Calculated results with some random noise added

Compound & Space group & Case & Functional & Remark & Result \\
\hline
monoclinic HfO2 & - & Sr substituting for Hf next to Ta at a Hf site & approximate HSE06 & - & fixed-charge binding energy (q = -2) 0.31 eV \\
monoclinic ZrO2 & P21/c & Mg_Zr-Y_Zr complex & approximate HSE06 & - & fixed-charge binding energy (q = -3) -0.41 eV \\
crystalline InGaZnO4, with Ga and Zn ordered in rows & - & Hf on In's site next to W on In's site & approximate HSE06 & Hf_In–W_In(+4) may not be converged & E_C − ε(+4/+3) 1.41 eV \\
YF3 & Pnma & C(i) carrying total charge -2, orthorhombic, unpaired electrons: 2 & approximate HSE06 & - & long-range migration barrier (along [0 0 1]) 1.11 eV \\
Hf0.5Zr0.5O2 in hafnia's polar orthorhombic form, with Hf and Zr in alternate (001) planes & - & nitrogen atom occupying an oxygen site paired with strontium in place of one hafnium atom & approximate HSE06 & - & binding energy (positive if they attract) (N_O(+2) + Sr_Hf(-2) → N_O–Sr_Hf(0)) 1.58 eV \\
cubic BN & - & boron vacancy beside carbon replacing a nitrogen atom & approximate HSE06 & C_N–v_B can rearrange into a lower defect & E_B (neutral) 2.49 eV \\
β-Si3N4 & P63/m & Ti_Si-V_Si complex & approximate HSE06 & Ti_Si–v_Si(0) can rearrange into a lower defect; the host may rearrange around Ti_Si–v_Si(0); Ti_Si–v_Si can rearrange into a lower defect; v_Si can rearrange into a lower defect & binding energy (attraction positive) for Ti_Si(0) + v_Si(0) → Ti_Si–v_Si(0) 0.58 eV \\
zinc-blende GaAs & - & Be on Ga's site next to S on As's site & approximate HSE06 & - & binding energy (positive if they attract) (Fermi level at mid-gap) 0.55 eV \\